# Surrogate-model predictions for real and hypothetical materials

We ran ML-DFT-r2SCAN on Zn2Ga2O5 (P2/m) and found that its net magnetization is 0.000 μB/atom.

We ran ML-DFT-r2SCAN on Ca2B16Al (R3m) and found that its net magnetization is 0.000 μB/atom.